{"formula": "TiZrCs3Br9", "sg": "#14", "xc": "ML-r2SCAN+U+rVV10 and HSE06", "static dielectric constant ε0": 6.9}
{"formula": "Ni5Ti4Ge6O25", "sg": "#51", "xc": "ML-r2SCAN+U and HSE06", "static dielectric constant ε0": 12.2}
{"formula": "CuAsO2", "sg": "#57", "xc": "ML-DFT (r2SCAN)", "static dielectric constant ε0": 8.3}
{"formula": "Rb2KBa2Mo2O12As", "sg": "#2", "xc": "ML-r2SCAN0", "static dielectric constant ε0": 7.8}